Approximate values from a learned model for materials that may not exist

compound, symmetry, theory, vibrational contribution to the free energy at 298 K [meV per atom]
cubic Ni2VO, Fm-3m, ML-r²SCAN, 8
orthorhombic Ca2SnSe3F2, Pnma, ML-r²SCAN+rVV10, -23
rhombohedral AuGe3O12, R3c, ML-r²SCAN, 41
La7Th7O30, C2, ML-r²SCAN+U, 20
AuAsO3, C2/m, ML-r²SCAN, 42
Cd2MnAgAs2O2, P-4m2, ML-r²SCAN, -27
orthorhombic ScNiGa, Pnma, ML-r²SCAN, -18
RbK3Au2Sn2, Pm, ML-r²SCAN+rVV10, -81
triclinic MgCd2O3, P1, ML-r²SCAN, 19
monoclinic Si2Se3Te, Cm, ML-r²SCAN+rVV10, -25
trigonal CaCdSe2, P3m1, ML-r²SCAN+rVV10, -44
orthorhombic Hf2SiSnTe8, Cmc21, ML-r²SCAN, -52
monoclinic Zn2Ge2SbAs3, C2, ML-r²SCAN, -26
cubic Dy3Au3Bi4, I-43d, ML-r²SCAN, -73
cubic Cs3(NH3)4F3, I-43d, ML-r²SCAN, 160
orthorhombic C4H8O8V, Aea2, ML-r²SCAN+U, 171
orthorhombic RuOs2O7F, Cmmm, ML-r²SCAN, 53
monoclinic Ag2CdGeTe3S, Cm, ML-r²SCAN+rVV10, -58
orthorhombic Ca3CoAl4O10, Pca21, ML-r²SCAN+U, 54
trigonal BaRhIrSe6, P312, ML-r²SCAN, -34
tetragonal RbBH4, P42/nmc, ML-r²SCAN, 154
SmAl8Zn3Fe17, I4/mmm, ML-r²SCAN, 0
tetragonal CuIn5Te8, P-4, ML-r²SCAN, -63
tetragonal Hf2Sb, I4/mmm, ML-r²SCAN, -45
orthorhombic Ag2CdSnS2Se2, Fmm2, ML-r²SCAN+rVV10, -49
monoclinic LaSnS3, P21/c, ML-r²SCAN, -26
orthorhombic CaNi2Fe(VO4)3, Imma, ML-r²SCAN+U, 47
monoclinic AgAlTeO, Cc, ML-r²SCAN, -12
BaAgScS3, P21/m, ML-r²SCAN, -25
cubic K3LiO, Pm-3m, ML-r²SCAN+rVV10, -38
tetragonal Sc2Sb, I4/mmm, ML-r²SCAN, -25
triclinic Ag4TeSe5, P-1, ML-r²SCAN, -67